# Machine-learning estimates (not calculations)

When monoclinic Rb2TeSe4 (C2/m, #12) is calculated with ML-HSE06, on the structure from r2SCANh, the electronic contribution to the relative permittivity at the HSE06 level is 6.66.
We ran ML-DFT-r2SCAN on orthorhombic titanium tin bismuth oxide TiSn3Bi2O10 (Imm2, #44) and found that its ε_inf is 5.82.
We ran ML-DFT-r2SCAN on LaB5O9 (P21/c) and found that its ε_inf is 2.95.
When CaNiF6 (Fm-3m) is calculated with ML-DFT-r2SCAN, the r2SCAN-calculated ε_inf is 2.49.